Machine-learning estimates, not calculations

Fm-3m Ca(110) on Fd-3m SrPd2(111); ML-predicted r2SCAN+rVV10; work of separation 1.8 J/m2
fcc Cu(111) on cubic InSb(100); ML-predicted r2SCAN+rVV10 (remark: this method failed a lab check: work of separation); work of separation 1.6 J/m2
C15 YPt2(110) on C15 HfMo2(110); ML-predicted r2SCAN+rVV10; work of separation 4.7 J/m2
tetragonal CoPt(100) on monoclinic Sr2Ru3O10(10-1); ML-predicted r2SCAN+rVV10; work of separation 3.3 J/m2
I4/mmm NbPd3(001) on Cmce BaB2Se6(001); ML-predicted r2SCAN+rVV10 (remark: this method failed a lab check: work of separation); work of separation 2.3 J/m2
Fm-3m Th(110) on R-3m KTbS2(10-14); ML-predicted r2SCAN+rVV10 (remark: this method failed a lab check: work of separation); work of separation 1.3 J/m2
La(111) bonded to B-ended VB2(0001); ML-predicted r2SCAN+rVV10 (remark: this method has passed no lab check, and failed one on pairs that react); work of separation 4.1 J/m2
P6222 NbGe2(10-10) on Pnma Cr3C(001); ML-predicted r2SCAN+rVV10; work of separation 4.8 J/m2
bcc V(111) on fcc Rh(111); ML-predicted r2SCAN+rVV10; work of separation 5.7 J/m2
cubic LaPt2(111) on MAX-phase Ti2AlN(0001); ML-predicted r2SCAN+rVV10; work of separation 3.4 J/m2
orthorhombic HfSi2(010) on cubic ThN(100); ML-predicted r2SCAN+rVV10; work of separation 3.8 J/m2
hexagonal BaAg5(10-10) on cubic SrPd2(100); ML-predicted r2SCAN+rVV10; work of separation 2.1 J/m2
C15 PrMg2(100) on rhombohedral Ti8C5(01-12); ML-predicted r2SCAN+rVV10; work of separation 2.3 J/m2
P63/mmc TaS2(0001) on I-42d CuPN2(100); ML-predicted r2SCAN+rVV10 (remark: this method failed a lab check: work of separation); work of separation 0.7 J/m2
B20 PdGa(110) on cubic BaSe(100); ML-predicted r2SCAN+rVV10 (remark: this method failed a lab check: work of separation); work of separation 0.9 J/m2
Cd(0001) bonded to Mo2N(100); ML-predicted r2SCAN+rVV10 (remark: this method has passed no lab check, and failed one on pairs that react); work of separation 1.8 J/m2
orthorhombic Ag3PSe4(010) on tetragonal BaS3(100); ML-predicted r2SCAN+rVV10; work of separation 0.6 J/m2
Fm-3m Ag(100) on P42/mnm RuO2(101); ML-predicted r2SCAN+rVV10; work of separation 1.3 J/m2
tetragonal CuAu(001) on defect chalcopyrite ZnIn2Se4(100); ML-predicted r2SCAN+rVV10 (remark: this method failed a lab check: work of separation); work of separation 1.4 J/m2
C49 ZrSi2(010) on aragonite-type LaBO3(101); ML-predicted r2SCAN+rVV10 (remark: this method failed a lab check: work of separation); work of separation 1.4 J/m2
tetragonal TiSb2(101) on D03 Fe3Si(111); ML-predicted r2SCAN+rVV10; work of separation 3.1 J/m2
orthorhombic La3TaO7(100) on α-NdB3O6(10-1); ML-predicted r2SCAN+rVV10; work of separation 1 J/m2
Ce(111) bonded to TiC(110); ML-predicted r2SCAN+rVV10 (remark: this method has passed no lab check, and failed one on pairs that react); work of separation 4.1 J/m2
PbFCl-type LaSF(001) on rhombohedral NaLuS2(0001); ML-predicted r2SCAN+rVV10; work of separation 0.3 J/m2
cubic HoTl(111) on cubic C(111); ML-predicted r2SCAN+rVV10 (remark: this method failed a lab check: work of separation); work of separation 3.4 J/m2
cubic TaN(100) on fcc Th(100); ML-predicted r2SCAN+rVV10; work of separation 2.7 J/m2
trigonal Ge2As2Te5(0001) on cubic K2PtCl6(111); ML-predicted r2SCAN+rVV10; work of separation 0.3 J/m2
rhombohedral SrSn2As2(0001) on cubic CoSi2(111); ML-predicted r2SCAN+rVV10; work of separation 1 J/m2
tetragonal Sn(100) on orthorhombic InVO4(010); ML-predicted r2SCAN+rVV10 (remark: this method failed a lab check: work of separation); work of separation 1 J/m2
P63/mmc Tc(10-10) on P63/mmc NbSe2(0001); ML-predicted r2SCAN+rVV10; work of separation 2.1 J/m2
hexagonal Ti2AlC(0001) on Mn5Si3-type Y5Si3(0001); ML-predicted r2SCAN+rVV10; work of separation 3.1 J/m2
tetragonal MoSi2(101) on MoSi2-type TaNi2(110); ML-predicted r2SCAN+rVV10; work of separation 4.4 J/m2